Calculated results with some random noise added

Calculations on Sn hopping between interstitial positions in zinc-blende gallium antimonide (+2 charge state) with approximate HSE06 yield a barrier to long-range migration in three dimensions of 1.82 eV.